* ScInSeO6 in P-31c: ML-r2SCAN shifted to the HSE06 gap birefringence at long wavelengths 0.062